| Compound | Symmetry | Theory | Lowest plasmon [eV] |
|---|---|---|---|
| ordered Sr$_{0.25}$Ca$_{0.75}$Mg | P4/mmm | ML-DFT (r2SCAN) | 10 |
| Sc-Ta-Mo compound ScTa$_{4}$Mo$_{5}$ | P4/mmm | ML-DFT (r2SCAN) | 14 |
| Mg-Co compound Mg$_{7}$Co$_{5}$ | C2/m | ML-DFT (r2SCAN) | 13 |
| Rh$_{8}$GeAs$_{2}$ | C2/m | ML-DFT (r2SCAN) | 21 |